Values estimated by a neural network for real and hypothetical materials:

Calculations on the tetragonal LuPO$_4$(100)/orthorhombic Ca$_3$Ti$_2$O$_7$(100) interface with ML-r2SCAN+rVV10 with HSE06 band edges yield a valence band offset E$_v$(film) − E$_v$(substrate) of -1.16 eV.
Calculations on rhombohedral BaSnF6 (01-12) with a tetragonal CoF2 (100) overlayer with ML-r2SCAN+rVV10 with HSE06 band edges yield a valence band offset E$_v$(film) − E$_v$(substrate) of 3.33 eV.
Calculations on the cubic SrTiO$_3$(100)/cubic NiO(100) interface with ML-r2SCAN+rVV10 with HSE06 band edges yield a valence band offset E$_v$(film) − E$_v$(substrate) of -0.83 eV.
With ML-r2SCAN+rVV10 with HSE06 band edges, we obtain for the cubic GeTe(110)/cubic BaSnO$_3$(110) interface, fit 2 a valence band offset E$_v$(film) − E$_v$(substrate) of 3.21 eV.
Calculations on P-3m1 Cs2PtC2(10-10) on P42/nmc Zn3P2(001) with ML-r2SCAN+rVV10 with HSE06 band edges yield a valence band offset E$_v$(film) − E$_v$(substrate) of -0.13 eV.
Calculations on P4/nmm NdOCl(001) on P63/mmc BN(0001) with ML-r2SCAN+rVV10 with HSE06 band edges (remark: 4f levels left out) yield a valence band offset E$_v$(film) − E$_v$(substrate) of -1.36 eV.
Calculations on the cubic ZnS(110)/rhombohedral KPrS$_2$(0001) interface with ML-r2SCAN+rVV10 with HSE06 band edges (remark: 4f levels left out) yield a valence band offset E$_v$(film) − E$_v$(substrate) of -3.10 eV.
Calculations on R-3c GaF3(10-14) on Fm-3m MgO(100), fit 2 with ML-r2SCAN+rVV10 with HSE06 band edges yield a valence band offset E$_v$(film) − E$_v$(substrate) of -4.26 eV.
Calculations on the rhombohedral MnTiO$_3$(01$\bar{1}$2)/hexagonal ZnO(11$\bar{2}$0) interface with ML-r2SCAN+rVV10 with HSE06 band edges yield a valence band offset E$_v$(film) − E$_v$(substrate) of 0.89 eV.
With ML-r2SCAN+rVV10 with HSE06 band edges, we obtain for the orthorhombic MgB$_4$(100)/ZnH$_2$(100) [P4$_2$/mnm] interface a valence band offset E$_v$(film) − E$_v$(substrate) of 2.84 eV.
With ML-r2SCAN+rVV10 with HSE06 band edges, we obtain for the SnSe(100) [Pnma]/Ni(111) [Fd$\bar{3}$m] interface a valence band offset E$_v$(film) − E$_v$(substrate) of 0.38 eV.
With ML-r2SCAN+rVV10 with HSE06 band edges, we obtain for the tetragonal AgInS$_2$(101)/cubic BaZrO$_3$(110) interface a valence band offset E$_v$(film) − E$_v$(substrate) of 1.80 eV.
With ML-r2SCAN+rVV10 with HSE06 band edges, we obtain for the tetragonal BaZrN$_2$(001)/cubic Si(110) interface, fit 2 a valence band offset E$_v$(film) − E$_v$(substrate) of 0.12 eV.
With ML-r2SCAN+rVV10 with HSE06 band edges, we obtain for the monoclinic Ga$_2$O$_3$(100)/rhombohedral AlF$_3$(0001) interface a valence band offset E$_v$(film) − E$_v$(substrate) of 4.04 eV.
Calculations on the monoclinic PbTi$_3$O$_7$(001)/monoclinic Ta$_2$O$_5$(100) interface with ML-r2SCAN+rVV10 with HSE06 band edges yield a valence band offset E$_v$(film) − E$_v$(substrate) of 1.15 eV.
Calculations on the orthorhombic GeF$_2$(101)/orthorhombic SrCaGe(001) interface with ML-r2SCAN+rVV10 with HSE06 band edges yield a valence band offset E$_v$(film) − E$_v$(substrate) of -3.21 eV.